Estimates, from a fitted model

Table. ML-estimated bandgap [electronvolts].
CsVWO<sub>6</sub> (#227) 2.7
Sr<sub>2</sub>VFeO<sub>6</sub> 1.7
CsPbVN<sub>3</sub>F 1.9
Ag<sub>0.95</sub>Cu<sub>0.05</sub>I 2.7
CoAgS<sub>2</sub> 1.0
EuAgPSe<sub>4</sub> 2.0
BN0.95P0.05 5.1
Rb<sub>3</sub>K<sub>6</sub>Sb<sub>3</sub>Re<sub>6</sub>P<sub>8</sub> 0.8